Values estimated by a neural network for known or invented materials (not calculations)

* KNaCa2Sb2 (P4mm): ML-r2SCAN+rVV10 average electron effective mass 0.7 m_e
* Te5H7BrN2VO4 (Pna21): ML-r2SCAN+rVV10 average electron effective mass 2.3 m_e
* NaCa4Bi3O12 (Im-3m): ML-r2SCAN meta-GGA average electron effective mass 0.4 m_e
* KTl2SbS4 (I-4): ML-r2SCAN+rVV10 average electron effective mass 1.1 m_e
* BaMgSn2Se6 (P-62m): ML-r2SCAN meta-GGA average electron effective mass 0.3 m_e
* KInAl2Te4 (I422): ML-r2SCAN meta-GGA average electron effective mass 0.4 m_e
* Rb2RuBrCl5 (I4mm): ML-r2SCAN+rVV10 average electron effective mass 10 m_e
* SnMnV4O12 (P1): ML-r2SCAN+U average electron effective mass 6 m_e
* ScBiTe (Pnma): ML-r2SCAN+rVV10 average electron effective mass 0.4 m_e
* SrAs2S4 (Cc): ML-r2SCAN+rVV10 average electron effective mass 1.0 m_e
* Sn2P2S6 (I4/mmm): ML-r2SCAN+rVV10 average electron effective mass 0.6 m_e
* Si5H7I3Ge2 (P-1): ML-r2SCAN+rVV10 average electron effective mass 0.6 m_e
* Cs2SiO2(OH)2 (P21): ML-r2SCAN meta-GGA average electron effective mass 0.4 m_e
* Ni15O28 (R3): ML-r2SCAN+U average electron effective mass 3 m_e
* RbKCaBr4 (I4mm): ML-r2SCAN+rVV10 average electron effective mass 0.4 m_e
* C2H6BiN9OS (P-1): ML-r2SCAN+rVV10 average electron effective mass 3 m_e
* Sr8SbTe14IrPb2 (P21/c): ML-r2SCAN+rVV10 average electron effective mass 0.9 m_e
* La3SeS2F3 (P21/c): ML-r2SCAN meta-GGA average electron effective mass 0.8 m_e
* CsY(CO3)2 (C2/c): ML-r2SCAN meta-GGA average electron effective mass 1.1 m_e
* Lu9V2Ga15Sn6O46 (Pmn21): ML-r2SCAN meta-GGA average electron effective mass 5 m_e
* Cs2PdH2 (I4/mmm): ML-r2SCAN+rVV10 average electron effective mass 0.6 m_e
* Sb2Pd2Se3S4 (P-3): ML-r2SCAN+rVV10 average electron effective mass 0.5 m_e
* Tl3Pb2PaSe6 (C2/m): ML-r2SCAN+rVV10 average electron effective mass 12 m_e
* Mg3V2O8 (C2/c): ML-r2SCAN meta-GGA average electron effective mass 12 m_e
* Sr12TaMo3S24 (Ima2): ML-HSE06 hybrid DFT average electron effective mass 5 m_e
* NaLiGeBr4 (P-1): ML-r2SCAN+rVV10 average electron effective mass 0.7 m_e
* Fr2CeBr6 (Fm-3m): ML-r2SCAN+rVV10 average electron effective mass 34 m_e
* KSnClF2 (P21/m): ML-r2SCAN meta-GGA average electron effective mass 0.9 m_e
* TlCdGaF6 (Imma): ML-r2SCAN meta-GGA average electron effective mass 1.0 m_e
* Li9BeTl3Ga6O19 (Pc): ML-r2SCAN meta-GGA average electron effective mass 0.5 m_e
* K2PdTe3O12 (R-3m): ML-r2SCAN meta-GGA average electron effective mass 1.4 m_e
* Sm2MnNiO6 (P-1): ML-r2SCAN+U average electron effective mass 1.7 m_e